## Y2Sn3As3 in Pmmm
ML-r2SCAN meta-GGA results
ħω_p: 5.89 eV

## YNbO4 in P2/c, O vacancy (VO)
ML-HSE06 hybrid DFT results
remark: further charges may be stable
donor level (+/0) above E_v: 3.83 eV